Machine-learning estimates, not calculations

Crystal	Space group	Case	Theory	Remark	Result
ZnSe	-	Be substituting Zn and migrating via a Zn vacancy in the -2 charge state, zinc-blende	surrogate r2SCAN	-	energy barrier for diffusion (excluding formation) 1.49 eV
diamond (C)	-	one Sb atom in place of a host C atom as a nearest neighbour of one C atom in an interstitial position	estimated HSE06	-	association energy for Sb_C(+1) + C_i(+1) → Sb_C–C_i(+2) 0.63 eV
monoclinic ZrO2	-	complex of one W atom in place of a host Zr atom and one H atom in an interstitial position at nearest-neighbour separation	ML-estimated HSE06	-	charge-neutral pair binding energy 1.61 eV
wurtzite BeO	P63mc	Li substituting for Be paired with an O vacancy	ML-HSE06	shallow levels aren't counted	position of the -1/-3 level above the VBM 9.02 eV
GeO2	-	C interstitial in charge state 0, α-quartz	ML-predicted r2SCAN	-	migration barrier 2.2 eV
litharge-type SnO	-	Ba_Sn-C_O complex	ML-HSE06	shallow levels aren't counted	transition level above valence band (+1/0) 0.37 eV
periclase (MgO)	-	interstitial Fe beside Ca substituting for Mg	ML-HSE06	shallow levels aren't counted	energy of the +1/0 transition above the valence band top 4.75 eV
diamond cubic Si	Fd-3m	Ag on Si's site next to interstitial Mn	ML-HSE06	shallow levels aren't counted	+2/+1 level, VBM-referenced 0.09 eV
AlN	-	I_N bound to a nearest-neighbour N vacancy, q = +1, wurtzite	estimated r2SCAN	-	diffusion barrier 5.16 eV
La2O3	P-3m1	Sc migration by the interstitial mechanism, hexagonal, charge +3	ML-r2SCAN	-	hopping barrier for long-range diffusion 1.4 eV
zinc-blende AlAs	-	complex of an Ag atom occupying an Al site and Be on the Al site	ML-HSE06	shallow levels aren't counted	transition level above valence band (-1/-2) 0.84 eV
2H-MoS2	-	nearest-neighbor pair of a W_Mo substitution and Al on the Mo site	ML-HSE06	shallow levels aren't counted	(-1/-2) level measured from the valence band maximum 0.51 eV